Output of a DFT surrogate for possibly hypothetical materials (not first-principles results).

formula  space group  system  theory  remark  result
SrSi contact to ZnTe(110)  -  -  ML-r2SCAN with HSE06 band edges  this method failed a lab check  barrier height Φ_Bn 0.7 eV
Li2NbVS4  P-1  -  ML-HSE06+D3  -  predicted band gap 1.0 eV
Rb2BiSbF8  P21  -  ML-hybrid DFT (HSE06)  -  high-frequency dielectric constant ε_∞ 2.4
Ba2TmNbO6  Fm-3m  W on Nb's site  ML-hybrid DFT (HSE06)  further charges may be stable; 4f levels left out  E(-/0) - E_VBM 4.2 eV
palladium platinum sulfide PdPtS2  Pmna  -  ML-DFT (r2SCAN)  without LO-TO splitting  highest-frequency Γ mode without LO–TO splitting 447 cm⁻¹
NbRh contact to AlSb(001)  -  -  ML-DFT (r2SCAN)  -  interfacial energy 0.2 J/m²
terbium titanium vanadium nitride TbTiVN4  Pna2_1  (001) face  ML-DFT (r2SCAN)  4f levels left out  ionization energy 5.5 eV
lanthanum cobalt germanide La3Co2Ge2  Immm  Co–Ge antisite pair, charge: 0  ML-DFT (r2SCAN)  -  site-exchange energy for two neighboring atoms 0.9 eV
Lu2Nb2O7  Fd-3m  Lu and Nb on each other's sites, charge: 0  ML-r2SCAN+U  -  site-exchange energy for two neighboring atoms 1.2 eV
NiNbF6  C2/c  -  ML-r2SCAN+U  -  effective hole mass 23 mₑ
yttrium gallium oxide Y4Ga2O9  P1  -  ML-DFT (r2SCAN)  -  high-frequency dielectric constant ε_∞ 3.6
cubic RbAu(100)/rhombohedral RbLaSe2(10-14) heterointerface, lattice match 2  -  -  ML-r2SCAN+rVV10 with HSE06 band edges  -  VBM of RbAu relative to RbLaSe2 0.9 eV
amorphous silicon lanthanum aluminum oxynitride (La/(Si+La+Al) = 0.12, Al/(Si+La+Al) = 0.03, N/(N+O) = 0.67)  -  -  ML-r2SCAN+rVV10  a learned potential made the glass  density 3.5 g/cm3
Sr0.5Ca0.5ZrO3/LaAl0.75In0.25O3 on a (001) BaSn0.5Ti0.5O3 substrate  -  -  an ML model of a dielectric-dependent hybrid + SOC  this method failed a lab check  CBM of LaAl0.75In0.25O3 relative to Sr0.5Ca0.5ZrO3 0.5 eV
amorphous Si0.45Al0.39B0.1Zr0.06O1.75  -  -  ML-r2SCAN+rVV10  a learned potential made the glass  density 2.6 g/cm3
amorphous Si0.85Ta0.13Al0.02O2.06  -  -  an ML model of a learned potential  -  density 2.8 g/cm3
amorphous Sn72Zn13Ga11In4 oxide  -  -  ML-r2SCAN+rVV10  a learned potential made the glass  density 6.4 g/cm3
VBr2Cl  Cmcm  Br_i diffusion, ion charge: 1, path: the easiest  ML-r2SCAN+U+rVV10 on a learned potential's paths  -  barrier height for migration 0.4 eV
Na2ZnSiSeS3  P2/m  -  ML-DD-RSH-CAM with spin-orbit coupling  -  predicted band gap 4.5 eV
VN(100)/MoS2 monolayer junction  -  -  ML-r2SCAN+rVV10 with HSE06 band edges  this method failed a lab check  barrier height Φ_Bn 0.2 eV
Pd(001)/baddeleyite-type HfO2(111) stack  -  -  ML-r2SCAN+rVV10 with HSE06 band edges  -  barrier height Φ_Bn 2.4 eV
Mg2Hg7  P-31m  (2-1-15) surface  an ML model of the study of adsorption in HSE06+D4 (starting from r2SCAN's structures)  -  HSE06-D4 adsorption energy of CO -0.4 eV
ZrRb2Br4F2  I4/mmm  -  ML-r2SCAN+rVV10  -  ΔE_f -2.5 eV/atom
potassium cadmium nickel fluoride K3CdNi2F9  P-3m1  -  ML-hybrid DFT (HSE06)  -  predicted band gap 5.9 eV